* CaCuO$_{2}$ (10$\bar{1}$) (P2$_{1}$/m): ML-r2SCAN valence band maximum below the vacuum level 3.9 eV